Estimated by a model fitted to DFT

| Formula | Case | Theory | Migration barrier [eV] |
|---|---|---|---|
| 4H-carborundum | vacancy-assisted diffusion of substitutional Mo on Si sites, q = -2 | ML-estimated r2SCAN | 3.81 |